orthorhombic InSiP3 (Pnma), P-site O; ML-HSE06 (remark: further charges may be stable); E(+1/0) - E_VBM 0.45 eV
rhombohedral ordered GeTe0.25Se0.75 (R3m), Te-site F; ML-DD-RSH-CAM (remark: further charges may be stable); E(+1/0) - E_VBM 0.30 eV